BiVSbO6 (P42nm), at 300 K by ML-r2SCAN+U => lattice thermal diffusivity 2.9 mm²/s
RaCa<sub>2</sub>Sb<sub>2</sub> (P-3m1, #164), absolute temperature 300 K by ML-r2SCAN+rVV10 => lattice thermal diffusivity 3.1 mm²/s
Gd2CF2 (P-3m1), at 300 K by ML-r²SCAN => lattice thermal diffusivity 2.6 mm²/s
Na<sub>2</sub>Ca<sub>2</sub>Si<sub>5</sub>O<sub>13</sub> (P-1, #2), absolute temperature 300 K by ML-r²SCAN => lattice thermal diffusivity 0.9 mm²/s
Ba<sub>2</sub>SrF<sub>6</sub> (Immm, #71), absolute temperature 300 K by ML-r²SCAN => lattice thermal diffusivity 2.3 mm²/s
In<sub>2</sub>Ag<sub>2</sub>BiSbTeS<sub>4</sub> (P-1, #2), absolute temperature 300 K by ML-r²SCAN => lattice thermal diffusivity 0.36 mm²/s
Zn2SrB6O12 (R-3c), at 300 K by ML-r²SCAN => lattice thermal diffusivity 1.0 mm²/s
Ca<sub>2</sub>TeO<sub>5</sub> (I4/m, #87), absolute temperature 300 K by ML-r²SCAN => lattice thermal diffusivity 1.8 mm²/s
LiY2(CN2)2F3 (C2/c), at 300 K by ML-r²SCAN => lattice thermal diffusivity 1.0 mm²/s
GdZnAsS (P4/nmm, #129), absolute temperature 300 K by ML-r²SCAN => lattice thermal diffusivity 2.5 mm²/s
SrNb<sub>2</sub>Ge<sub>2</sub>BAsO<sub>13</sub> (P3<sub>1</sub>, #144), absolute temperature 300 K by ML-r²SCAN => lattice thermal diffusivity 0.7 mm²/s
BaMgMnS3 (Cmcm), at 300 K by ML-r²SCAN => lattice thermal diffusivity 1.0 mm²/s
SrSe<sub>3</sub> (Pc, #7), absolute temperature 300 K by ML-r2SCAN+rVV10 => lattice thermal diffusivity 0.4 mm²/s
NiSnO<sub>3</sub> (R3c, #161), absolute temperature 300 K by ML-r²SCAN => lattice thermal diffusivity 7 mm²/s
Ni6PtO8 (Fm-3m), at 300 K by ML-r²SCAN => lattice thermal diffusivity 5 mm²/s
La2OSe2 (P21/c), at 300 K by ML-r²SCAN => lattice thermal diffusivity 1.5 mm²/s
GdSbO3 (R-3), at 300 K by ML-r2SCAN+rVV10 => lattice thermal diffusivity 3.3 mm²/s
CuLaBiMnO<sub>6</sub> (P1, #1), absolute temperature 300 K by ML-r2SCAN+U => lattice thermal diffusivity 0.7 mm²/s
SrMgTe<sub>2</sub>W<sub>2</sub>O<sub>10</sub> (P-1, #2), absolute temperature 300 K by ML-r²SCAN => lattice thermal diffusivity 1.0 mm²/s
Al<sub>3</sub>AsS<sub>3</sub> (Pmn2<sub>1</sub>, #31), absolute temperature 300 K by ML-r2SCAN+rVV10 => lattice thermal diffusivity 11 mm²/s
Sc<sub>3</sub>AlH<sub>4</sub>O<sub>8</sub> (P2<sub>1</sub>, #4), absolute temperature 300 K by ML-r2SCAN+U+rVV10 => lattice thermal diffusivity 1.9 mm²/s
Ca<sub>4</sub>HfAs<sub>4</sub> (P4<sub>2</sub>/nmc, #137), absolute temperature 300 K by ML-r2SCAN+rVV10 => lattice thermal diffusivity 1.8 mm²/s
Mg<sub>3</sub>Ga<sub>2</sub>N<sub>4</sub> (C2/m, #12), absolute temperature 300 K by ML-r²SCAN => lattice thermal diffusivity 6 mm²/s